The numbers that follow are not calculations or measurements: all are machine-learned estimates of what the specified method would give. Some random noise has been added.

What does ML-r²SCAN give for the relaxed separation work of a layer of TiN(001) on a substrate of Ta$_{3}$N$_{5}$(110) with 8.9e14 atoms/cm² of sulfur sandwiched between them (remark: not checked against measurements)? 0.38 J/m2.
The table lists the ML-r²SCAN+rVV10 work of separation after relaxation for the Pb(001)/Mo$_{2}$C(111) boundary decorated with 4.1 carbon atoms per square nanometre (remark: this method has passed no lab check, and failed one on pairs that react) as 1.7 J/m2.
ML-r²SCAN | a layer of W(110) on a substrate of TiN(110) with a sheet density of 1.1e15 oxygen atoms per cm² sandwiched between them (remark: not checked against measurements) | relaxed adhesion energy (work per area to split the interface, minimized over which surface keeps the impurity) | 2.1 J/m2
With exchange and correlation described by ML-r²SCAN+rVV10, the work of separation (relaxed separated slabs minus the joined interface, per unit area, with the impurity on its preferred side) for Pd(111) in contact with PdCoO$_{2}$(01$\bar{1}$2) across an interface containing 9.7 sulfur atoms per square nanometre (remark: this method has passed no lab check, and failed one on pairs that react) is 1.2 J/m2.
Property: work of separation after relaxation; system: a layer of W(110) on a substrate of V-terminated V$_{3}$Si(001) with 8.0 chlorine atoms per square nanometre sandwiched between them (remark: this method has passed no lab check, and failed one on pairs that react); ML-r²SCAN+rVV10 value: about 0.6 J/m2.
When the Nb(110)/Ta$_{2}$B(101) boundary decorated with 6.9e14 atoms/cm² of nitrogen (remark: not checked against measurements) is treated with ML-r²SCAN, the film-substrate work of separation (including relaxation, with the impurity remaining on the surface where it is more stable) is 3.7 J/m2.
We consider the La(001)/GaN(11$\bar{2}$0) stack with a sheet density of 7.9e14 boron atoms per cm² between the layers (remark: not checked against measurements), for which the ML-r²SCAN relaxed work of adhesion is about 1.66 J/m2.
Within the ML-r²SCAN approximation, the work of separation (relaxed, with the impurity staying on whichever surface gives the lower energy) for the Pd(111)/MoO$_{2}$(100) boundary decorated with chlorine at 4.9 atoms per nm² (remark: not checked against measurements) takes the value about 0.48 J/m2.
The predicted work of adhesion (energy per area to part the interface into relaxed surfaces, leaving the impurity where the energy is lower) for the Ta(110)/TiB(101) stack with chlorine at a dose of 4.3e14 cm^-2 between the layers (remark: not checked against measurements), using ML-r²SCAN, is 2.90 J/m2.
If ML-r²SCAN+rVV10 is used for a layer of TiN(001) on a substrate of TiO2-terminated SrTiO$_{3}$(001) with an amount of nitrogen equivalent to 0.19 ML sandwiched between them (remark: this method failed a lab check: a work of adhesion's change between two substrates), the resulting work of separation (relaxed separated slabs minus the joined interface, per unit area, with the impurity on its preferred side) is about 1.1 J/m2.
Result for the interface between K(110) and Ta$_{2}$C(01$\bar{1}$1) containing 1.3e15 atoms/cm² of hydrogen (remark: not checked against measurements), ML-r²SCAN level, relaxed interfacial work of separation: 1.2 J/m2.
The predicted work of separation (relaxed separated slabs minus the joined interface, per unit area, with the impurity on its preferred side) for NiAl(110)/Ti-terminated TiB$_{2}$(0001) with boron at an areal density of 3.4 nm^-2 between film and substrate (remark: not checked against measurements), using ML-r²SCAN, is about 3.76 J/m2.
Going by ML-r²SCAN+rVV10, the relaxed interfacial work of separation for Cu(111) on rutile-structured TiO$_{2}$(110) with 3.9 atoms of titanium per square nanometre where the two meet (remark: this method failed a lab check: a work of adhesion's change between two substrates) should be 1.5 J/m2.
The entry for Pb(001) bonded to Al-terminated Ti$_{2}$AlN(0001) with nitrogen at a dose of 1.2e15 cm^-2 in between (remark: this method has passed no lab check, and failed one on pairs that react) records the ML-r²SCAN+rVV10 relaxed work of separation (cost per unit area of detaching the film, with the impurity on the more favourable face) as 0.8 J/m2.
ML-r²SCAN+rVV10 relaxed separation work (lower of the values for leaving the impurity on the film or on the substrate) for the Pt$_{3}$Sn(111)/TiC(001) boundary decorated with chlorine at 10.7 atoms per nm² (remark: this method has passed no lab check, and failed one on pairs that react): 0.9 J/m2.
ML-r²SCAN+rVV10 | Sb(0001) deposited over 2.3 atoms of fluorine per square nanometre on RuB$_{2}$(110) (remark: this method has passed no lab check, and failed one on pairs that react) | relaxed adhesion energy (work per area to split the interface, minimized over which surface keeps the impurity) | 0.88 J/m2
